Machine-learning estimates, not calculations

At the surrogate HSE06 level, the Zr_Zn-V_In pair in crystalline InGaZnO4, with Ga and Zn ordered in rows shows a binding energy for all-neutral constituents of 4.88 eV. According to surrogate HSE06, substitutional Sr on the Mg site and the O vacancy side by side in MgO (Fm-3m) has a complex binding energy, Sr_Mg(0) + v_O(+2) → Sr_Mg–v_O(+2) of 0.64 eV. According to estimated HSE06, the F_O-P_O pair in monoclinic HfO2 has a binding energy (positive if they attract) (F_O(+1) + P_O(+5) → F_O–P_O(+6)) of -0.77 eV. At the ML-predicted HSE06 level, C on O's site next to interstitial Na in zincite (ZnO) shows an energy lowering upon pairing, C_O(0) + Na_i(+1) → C_O–Na_i(+1) of 0.2 eV. At the surrogate HSE06 level, Ge substituting for La next to S at an O site in hexagonal La2O3 shows an energy gain upon Ge_La(+1) + S_O(0) → Ge_La–S_O(+1) of 1.44 eV. At the estimated HSE06 level, a defect pair of a substitutional silver atom and the vanadium interstitial in germanium-I shows a binding energy (positive if they attract) (Ag_Ge(-1) + vanadium_i(+1) → Ag_Ge–vanadium_i(0)) of 1.47 eV. At the ML-HSE06 level, a Nb_Ga substitution beside a C atom occupying a Ga site in wurtzite GaN shows a binding energy for C_Ga(+1) + Nb_Ga(0) + e⁻ → C_Ga–Nb_Ga(0) of 1.01 eV. At the ML-estimated HSE06 level, Nb on Ti's site next to interstitial Mn in anatase (TiO2) shows a binding energy of the complex formed via Nb_Ti(+1) + Mn_i(+1) → Nb_Ti–Mn_i(+2) of 0 eV.